SbHf gate electrode on amorphous SiO2; ML-r²SCAN (remark: a learned potential made the glass); unrelaxed W_sep: 0.33 J/m²
Ir3Si gate electrode on amorphous SiO2; ML-r²SCAN (remark: a learned potential made the glass); unrelaxed W_sep: 0.56 J/m²
Ga3Mo gate electrode on amorphous SiO2; ML-r²SCAN (remark: a learned potential made the glass); unrelaxed W_sep: 0.08 J/m²
Ga3Sr gate electrode on amorphous HfO2, with 4.5 O/nm² at the interface; ML-r²SCAN (remark: a learned potential made the glass); unrelaxed W_sep: 2.67 J/m²
crystalline NbTaN2 gate electrode on amorphous SiO2; ML-r²SCAN (remark: a learned potential made the glass); unrelaxed W_sep: 0.54 J/m²
Ru3Hf gate electrode on amorphous HfO2; ML-r²SCAN (remark: a learned potential made the glass); unrelaxed W_sep: 2.91 J/m²
crystalline Nb3YN4 gate electrode on amorphous HfO2, with 4.5 O/nm² at the interface; ML-r²SCAN (remark: a learned potential made the glass); unrelaxed W_sep: 4.55 J/m²
Os on amorphous HfSiO4 with 7 O/nm² between them; ML-r²SCAN (remark: a learned potential made the glass); unrelaxed W_sep: 0.76 J/m²
Ta3Be gate electrode on amorphous Al2O3; ML-r²SCAN (remark: a learned potential made the glass); unrelaxed W_sep: 2.98 J/m²
CoIn gate electrode on amorphous Al2O3; ML-r²SCAN (remark: a learned potential made the glass); unrelaxed W_sep: 0.39 J/m²
crystalline TlMo on amorphous ZrO2 with 2 O/nm² between them; ML-r²SCAN (remark: a learned potential made the glass); unrelaxed W_sep: 1.77 J/m²
crystalline HfC on amorphous HfSiO4; ML-r²SCAN (remark: a learned potential made the glass); unrelaxed W_sep: 1.23 J/m²